According to ML-r²SCAN+rVV10 with HSE06 band edges, cubic SiGe(110) contacted by WC-type MoP(10-10) (remark: this method failed a lab check) has an electron barrier of 0.58 eV.
At the ML-r²SCAN+rVV10 with HSE06 band edges level, cubic La2O3(110) contacted by fcc Cu(110) (remark: this method failed a lab check) shows an electron barrier of 1.52 eV.
According to ML-r²SCAN+rVV10 with HSE06 band edges, cubic CaF2(111) contacted by cubic NiAl(110) (remark: this method failed a lab check) has an electron barrier of 3.17 eV.
According to ML-r²SCAN+rVV10 with HSE06 band edges, rhombohedral KLaTe2(0001) contacted by cubic CoSi2(111) (remark: this method failed a lab check) has an electron barrier of 2.18 eV.
At the ML-r²SCAN+rVV10 with HSE06 band edges level, tetragonal AgAuF4(101) contacted by body-centered tetragonal In(101) (remark: this method failed a lab check) shows an electron barrier of 0.76 eV.
At the ML-r²SCAN+rVV10 with HSE06 band edges level, tetragonal ScVO4(101) contacted by cubic ScSe(100) (remark: this method failed a lab check) shows an electron barrier of 0.29 eV.
At the ML-r²SCAN+rVV10 with HSE06 band edges level, P63/mmc Mo2GaC(0001) on R-3m KYS2(0001) (remark: this method failed a lab check) shows an electron barrier of 2.97 eV.
At the ML-r²SCAN+rVV10 with HSE06 band edges level, orthorhombic KNbO3(100) contacted by cubic SrTl(100), fit 2 (remark: this method failed a lab check) shows an electron barrier of 0.02 eV.
At the ML-r²SCAN+rVV10 with HSE06 band edges level, R-3 Pd20Te7(01-12) on Imma MgB7(010) (remark: this method failed a lab check) shows an electron barrier of 1.36 eV.
At the ML-r²SCAN+rVV10 with HSE06 band edges level, Pm-3m LuMg(100) on Pnma SrCaSi(001) (remark: this method failed a lab check) shows an electron barrier of 0.25 eV.
According to ML-r²SCAN+rVV10 with HSE06 band edges, trigonal MgI2(0001) contacted by hexagonal Pd2Ge(10-10) (remark: this method failed a lab check) has an electron barrier of 1.24 eV.
According to ML-r²SCAN+rVV10 with HSE06 band edges, cubic CaO(100) contacted by trigonal TiSe2(0001) (remark: this method failed a lab check) has an electron barrier of 4.47 eV.
According to ML-r²SCAN+rVV10 with HSE06 band edges, monoclinic HfZrO4(001) [ferroelectric hafnia (100)] contacted by hexagonal NbSe2(0001) (remark: this method failed a lab check) has an electron barrier of 2.99 eV.
At the ML-r²SCAN+rVV10 with HSE06 band edges level, cubic ScAuSn(100) contacted by monoclinic CuAl(11-2) (remark: this method failed a lab check) shows an electron barrier of 0.24 eV.
According to ML-r²SCAN+rVV10 with HSE06 band edges, R-3m PtCoO2(0001) on Fm-3m ZrO2(111) (remark: this method failed a lab check) has an electron barrier of 2.03 eV.
At the ML-r²SCAN+rVV10 with HSE06 band edges level, I4/mmm TiH2(101) on Pnma Sb2S3(101), fit 3 (remark: this method failed a lab check) shows an electron barrier of 0.48 eV.
According to ML-r²SCAN+rVV10 with HSE06 band edges, SnSe(100) [Pnma] contacted by tetragonal Pd4Se(100), fit 2 (remark: this method failed a lab check) has an electron barrier of 0.37 eV.
At the ML-r²SCAN+rVV10 with HSE06 band edges level, Fm-3m Fe3Si(111) on P-3m1 SrZn2P2(10-11) (remark: this method failed a lab check) shows an electron barrier of 0.52 eV.
According to ML-r²SCAN+rVV10 with HSE06 band edges, trigonal MgO2H2(0001) contacted by tetragonal SrGa4(101) (remark: this method failed a lab check) has an electron barrier of 1.83 eV.
At the ML-r²SCAN+rVV10 with HSE06 band edges level, tetragonal Ca4Sb2O(001) contacted by marcasite-type NiSb2(010) (remark: this method failed a lab check) shows an electron barrier of 1.00 eV.
According to ML-r²SCAN+rVV10 with HSE06 band edges, hexagonal MgTe(11-20) contacted by fcc Pb(111) (remark: this method failed a lab check) has an electron barrier of 1.51 eV.
At the ML-r²SCAN+rVV10 with HSE06 band edges level, Pm-3m Ni3Si(100) on P-3m1 HfS2(0001) (remark: this method failed a lab check) shows an electron barrier of 0.26 eV.
According to ML-r²SCAN+rVV10 with HSE06 band edges, orthorhombic CoAsS(010) contacted by tetragonal Zr2Si(001) (remark: this method failed a lab check) has an electron barrier of 0.75 eV.
At the ML-r²SCAN+rVV10 with HSE06 band edges level, orthorhombic V2MoO8(010) contacted by tetragonal Ti5Te4(110) (remark: this method failed a lab check) shows an electron barrier of -0.10 eV.